These calculated values have been blurred a little, so none is exact

zinc-blende ZnTe, diffusion of Te-site As via Te vacancies, 1- charge state by approximate r2SCAN meta-GGA -> migration barrier (in all three dimensions) 2.66 eV
θ-aluminum oxide, Ge diffusing interstitially, neutral charge state by approximate r2SCAN meta-GGA -> migration barrier (along [0 1 0]) 0.74 eV
TiO2 [P42/mnm], K migration by the interstitial mechanism, rutile, charge +1 by approximate r2SCAN meta-GGA -> migration barrier (along [0 0 1]) 1.36 eV
diamond-cubic germanium, Sb diffusing interstitially, 1+ charge state by approximate HSE06 hybrid DFT -> migration barrier (in all three dimensions) 1.02 eV
diamond-cubic carbon, Ni diffusing interstitially, neutral charge state by approximate HSE06 hybrid DFT -> migration barrier (in all three dimensions) 0.46 eV
GaAs [F-43m], Zr migration by the interstitial mechanism, zinc-blende, charge +1, unpaired electrons: 3 by approximate r2SCAN meta-GGA (remark: If the spin changes on the way, to 1 unpaired electrons, the barrier in r2SCAN could be as low as 1.26 eV) -> migration barrier (in all three dimensions) 2.09 eV
4H-silicon carbide, O diffusing interstitially, 2- charge state by approximate r2SCAN meta-GGA -> migration barrier (within the (0 0 1) plane) 3.26 eV
bixbyite indium(III) oxide, Ge diffusing interstitially, 2+ charge state by approximate HSE06 hybrid DFT -> migration barrier (in all three dimensions) 1.04 eV
Nb [Im-3m], Sn migration by the vacancy mechanism, bcc, on Nb's site, paired with a vacancy of Nb by approximate r2SCAN meta-GGA -> migration barrier (in all three dimensions) 0.76 eV
ordered zinc-blende In0.5Ga0.5As, Ti diffusing interstitially, 2+ charge state, unpaired electrons: 2 by approximate r2SCAN meta-GGA -> migration barrier (within the (0 0 1) plane) 1.18 eV
fluorite-type calcium fluoride, W diffusing interstitially, 2+ charge state by approximate HSE06 hybrid DFT (remark: 4 of the search's elastic bands or relaxations gave no result, which could hide a lower path; r2SCAN's barrier changed by -0.58 eV from the smaller supercell to the larger, so it may not be converged in the cell's size; The program warned of excitonic_instability at the lowest form or on the highest hop, so an electronic state may not be the lowest; At the highest saddle the closed shell isn't the lowest electronic state) -> migration barrier (in all three dimensions) 3.29 eV
rutile germania, Mg diffusing interstitially, 2+ charge state by approximate r2SCAN meta-GGA -> migration barrier (along [0 0 1]) 0.4 eV
α-quartz silica, Pt diffusing interstitially, 2+ charge state by approximate HSE06 hybrid DFT -> migration barrier (along [0 0 1]) 1.39 eV
polar orthorhombic hafnia, diffusion of Hf-site Zr via Hf vacancies, 4- charge state by approximate r2SCAN meta-GGA (remark: The r2SCAN search in 96 sites also met a path whose top is at only about 2.3 eV) -> migration barrier (within the (0 1 0) plane) 2.68 eV
bulk 2H-tungsten diselenide, diffusion of Se-site O via Se vacancies, neutral charge state by approximate HSE06 hybrid DFT -> migration barrier (within the (0 0 1) plane) 3.18 eV
GaN [P63mc], Zr migration by the interstitial mechanism, wurtzite, charge +2 by approximate r2SCAN meta-GGA -> migration barrier (within the (0 0 1) plane) 1.82 eV
Ru [P63/mmc], vanadium migration by the vacancy mechanism, hcp, on Ru's site, paired with a vacancy of Ru by approximate r2SCAN meta-GGA -> migration barrier (in all three dimensions) 2.17 eV
bixbyite scandia, Ru diffusing interstitially, 2+ charge state by approximate r2SCAN meta-GGA (remark: At the highest saddle the closed shell isn't the lowest electronic state; If the spin changes on the way, to 2 unpaired electrons, the barrier in r2SCAN could be as low as 3.01 eV; If the spin changes on the way, to 2 unpaired electrons, the barrier in HSE06 could be as low as 3.08 eV) -> migration barrier (in all three dimensions) 3.92 eV
hexagonal lanthana, Ge diffusing interstitially, neutral charge state by approximate r2SCAN meta-GGA (remark: The lowest form's or the saddle's largest moves, in the smaller cell and then in HSE06, add up to over 0.8 Å, so HSE06's value is less sure) -> migration barrier (within the (0 0 1) plane) 0.97 eV
β-silicon nitride, B diffusing interstitially, 1+ charge state by approximate r2SCAN meta-GGA -> migration barrier (along [0 0 1]) 0.49 eV